Neural-network predictions for materials that may not exist (not calculations).

Calculations on Sr₃Rh₇Sn₂ (R3̄m) with ML-r2SCAN yield a modulus of elasticity in shear of 46.0 GPa.